Predictions of a model fitted to DFT

Calculations on Rb3LiNiH6 (Pc) with ML-DFT-r2SCAN yield a sum of IR intensities of 9793 km/mol.

With ML-r²SCAN+rVV10 and r²SCAN, we obtain for Tl5Se2Br (I4/mcm) a sum of IR intensities of 1646 km/mol.

Calculations on SrTa2O4 (Pbcm) with ML-DFT-r2SCAN yield a sum of IR intensities of 2411 km/mol.

With ML-r²SCAN+rVV10 and r²SCAN, we obtain for TiOSe (P4/nmm) a sum of IR intensities of 4215 km/mol.